These notes report only estimates from a machine-learned model of what the named methods would give, not calculations or measurements. Some random noise has been added.

For B on the Si sublattice in the interfacial region of Mo/Si(111) (remark: an idealized interface), the dopant segregation energy (best interface site relative to the semiconductor interior, negative if the interface is preferred) at the surrogate r2SCAN meta-GGA level of theory is about -0.6 eV.
In the surrogate r2SCAN meta-GGA description of substitutional N on the Si site in the interfacial region of Y2Au/Si(100) (remark: an idealized interface), the best-site segregation energy is about -3.5 eV.
Within surrogate r2SCAN meta-GGA, the dopant segregation energy (positive if the dopant prefers the semiconductor interior to every interface site) for the Gd3Si5/Ge(111) interface with one Bi atom in place of a host Ge atom (remark: an idealized interface) comes to -1.2 eV.
Within surrogate r2SCAN meta-GGA, the interface segregation energy for Sn on a host lattice site at the Si(100) face beneath a layer of ScGa2 (relaxed from COD 1523235) (remark: an idealized interface) comes to -0.5 eV.
